Surrogate-model predictions

Fm-3m Pt(111) on Pnma NdRhO3(011) / ML-r²SCAN+rVV10 (remark: this method failed a lab check: work of separation) / ideal work of separation (W_sep) 2.38 J m⁻²